ML estimates for materials that may not exist.

ML-r2SCAN+U run on triclinic SmCrGeO5 (P1, triclinic) finished: hole mass = 6.2 m_0
ML-r2SCAN with HSE06 band edges run on PdSn/β-Ga2O3(-201) (remark: this method failed a lab check) finished: Ec − EF at the interface = 0.73 eV
ML-r2SCAN meta-GGA run on orthorhombic SrAlGe(001) surface (Pnma, orthorhombic) finished: vacuum work function = 2.55 eV
ML-GW (G₀W₀@r2SCAN) run on cubic Co3TeSe2S3 (P213, cubic) finished: estimated Eg = 0.46 eV
ML-r2SCAN+rVV10 run on Sc2Ge2O7 (C2/m), (100) surface finished: IP = 7.88 eV
ML-r2SCAN meta-GGA run on hexagonal Ba4AgAsS3 (P63/mmc, hexagonal) finished: E_f = -1.89 eV/atom
ML-r2SCAN meta-GGA run on tetragonal Co2HfS4 (P4122, tetragonal), hafnium–cobalt anti-site defect pair, charge: 0 finished: formation energy of a pair of neighbouring anti-site defects = 0.80 eV
ML-RPBE run on triclinic Cu11Pt7Si2(111) surface (P1, triclinic) finished: RPBE-calculated sulfur adsorption energy ΔE_S* = -1.17 eV
ML-r2SCAN+rVV10 run on Si53C18N4H25 glass (at.%, 1.951 g/cm3) (remark: a learned potential made the glass) finished: modulus of elasticity = 79 GPa
ML-r2SCAN+rVV10 with HSE06 band edges run on Cu(111)/MnO(100) (remark: this method failed a lab check) finished: Ec − EF at the interface = 1.32 eV
ML-r2SCAN+rVV10 run on 1L-ZrSe2/Ir(111) interface finished: energy per unit area to separate the interface into unrelaxed slabs = 1.40 J/m^2
ML-r2SCAN meta-GGA run on cubic Cs4Ir5W5O20 (P213, cubic) (remark: without LO-TO splitting) finished: highest Γ-point phonon frequency = 874 cm^-1
ML-r2SCAN+rVV10 run on monoclinic TlS(SH) (P21/c, monoclinic) finished: estimated Eg = 1.20 eV
ML-HSE06 hybrid DFT run on amorphous Ge31Sb9Si8Se35S17 (remark: a learned potential made the glass) finished: estimated E_gap (excl. tail states) = 1.98 eV
ML-r2SCAN+rVV10 with HSE06 band edges run on HfH2(101)/MnF2(100) (remark: this method failed a lab check) finished: Ec − EF at the interface = 2.05 eV
ML-r2SCAN with hybrid band edges run on amorphous Zr0.8Nb0.2O2.1 gate dielectric on 4H-SiC (remark: a learned potential made the glass; this method failed a lab check) finished: conduction band offset (CBO, Zr0.8Nb0.2O2.1 relative to 4H-SiC) = -0.01 eV